Compound & Symmetry & Functional & Remark & Result \\
\hline
SiTaO$_{x}$ glass (Si:Ta = 57:43) & - & ML-r2SCAN & a learned potential made the glass & total dielectric constant (electronic + ionic) 8.0 \\
amorphous Ge79Mg21 oxide & - & ML-r2SCAN & a learned potential made the glass & total dielectric constant (electronic + ionic) 7.7 \\
YMnRuSi$_{2}$ & I$\bar{4}$m2, No. 119 & ML-r2SCAN & - & plasma frequency 3.63 eV \\
Sr$_{2}$Zn$_{3}$(AsO$_{4}$)$_{2}$(TeO$_{3}$)$_{2}$ & P2$_{1}$/c, No. 14 & ML-HSE06 & - & electronic contribution to the dielectric constant 3.28 \\
single-layer PtSe$_{2}$ supported on NiTe$_{2}$ & - & ML-r2SCAN+rVV10 & - & work of separation without relaxation 0.32 J m⁻² \\
Sr$_{2}$Rh$_{3}$Sn$_{5}$ & Ibam, No. 72 & ML-r2SCAN & - & plasma frequency 2.64 eV \\
CaZn$_{3}$Cr$_{2}$Nb$_{2}$O$_{12}$ & Pn$\bar{3}$, No. 201 & ML-r2SCAN+U & - & formation energy per atom -2.51 eV per atom \\
Ag–Y–As–Te glass (12 at.% Ag, 11 at.% Y, 46 at.% As and 31 at.% Te) & - & ML-r2SCAN & a learned potential made the glass & total dielectric constant (electronic + ionic) 25.7 \\